At the ML-r2SCAN level, YTeF in Cmcm shows an electron effective mass of 0.9 m_e. At the ML-r2SCAN+rVV10 level, Pd3Ge in Pm-3m shows an estimated band gap of 0.0 eV. According to ML-r2SCAN, LaYNi2Si2 in P-3m1 has a shear modulus of 42 GPa. According to ML-r2SCAN+rVV10, BaSrAl2In2S8 in Cccm has a formation energy of -1.5 eV/atom. At the ML-r2SCAN level, CdBe3S4 in R3m shows a mean lattice thermal conductivity with one isotope of each element at 300 K by the Boltzmann equation in r2SCAN of 14 W/(m K). According to ML-r2SCAN, Li3Mg4NbO8 in R3m has a bulk modulus of 125 GPa. At the ML-r2SCAN with HSE06 band edges level, Li(Cd) in AgCd2GaS4 in I-42m (remark: further charges may be stable) shows a transition level above valence band (0/-1) of 0.3 eV. According to ML-r2SCAN with HSE06's shift, melt-quenched amorphous B2O3–MgO–SiO2 (47.1 mol% B2O3, 30.9 mol% MgO, 22.1 mol% SiO2) (remark: a learned potential made the glass; this method failed a lab check) has an estimated Tauc gap of 7.2 eV. According to ML-r2SCAN, BeGaAlO4 in Imma has a formation energy of -2.7 eV/atom. At the ML-r2SCAN level, Hf2ZrPt4Sb4 in I-42m shows a formation energy of -1.0 eV/atom. At the ML-r2SCAN+rVV10 level, P3H11Se5N2O10 in Cmc21 shows a hole mass of 4 m_e. According to ML-DD-RSH-CAM, F(S) in P2SeS6 in R3 (remark: further charges may be stable) has a transition level above valence band (+1/0) of 1.2 eV. According to ML-r2SCAN, CuMg3Sc8Se16 in R3m has a shear modulus of 18 GPa. According to ML-HSE06 + SOC, In0.625Ga0.375As/InAs (substrate: InAs(110)) (remark: this method failed a lab check) has an electron barrier from the first layer into the second of 0.1 eV. At the ML-r2SCAN level, the (-121) facet of Ba8AlRh7F40 in P-1 shows a surface energy of 0.6 J/m2. At the ML-r2SCAN+rVV10 level, the SrF2(111)–Au(111) interface (remark: this method failed a lab check) shows a work of separation of 0.4 J/m².